A fitted model's guesses for materials that may not exist (not first-principles results)

[ML-DFT (r2SCAN)] IrPd3Al4 (P4/mmm, no. 123): reflectance at a wavelength of 550 nm = 45.5 %